Estimated by a model fitted to DFT

I4/mmm Hf3Te2(001) on top of C2/m arsenic telluride (201); surrogate r²SCAN+rVV10 (remark: this method failed a lab check: work of separation); interfacial work of separation: 0.26 J/m^2
film of calcium(001) on Y-terminated aluminium diboride-structured yttrium diboride (11−21); surrogate r²SCAN+rVV10 (remark: this method has passed no lab check, and failed one on pairs that react); interfacial work of separation: 1.25 J/m^2
Pm-3m TiIr3(100) on top of R-3m potassium lutetium sulfide (10-11); surrogate r²SCAN+rVV10 (remark: this method failed a lab check: work of separation); interfacial work of separation: 1.42 J/m^2
Pm-3m TbMg(100) on Pm-3m TbZn(100); surrogate r²SCAN+rVV10; interfacial work of separation: 2.37 J/m^2
Cmcm Nb2B3(010) on top of Cmcm tantalum monoboride (010); surrogate r²SCAN+rVV10; interfacial work of separation: 7.46 J/m^2
P2_12_12_1 barium metasilicate (001) on top of Fm-3m calcium sulfide (100); surrogate r²SCAN+rVV10; interfacial work of separation: 0.59 J/m^2
P2_1/c Co2Al9(101) on top of P4_2/nmc zirconia(101); surrogate r²SCAN+rVV10 (remark: this method failed a lab check: work of separation); interfacial work of separation: 1.61 J/m^2
P6_3/mcm Zr5Ge3(0001) on top of P6_3mc lead iodide (0001); surrogate r²SCAN+rVV10 (remark: this method failed a lab check: work of separation); interfacial work of separation: 1.55 J/m^2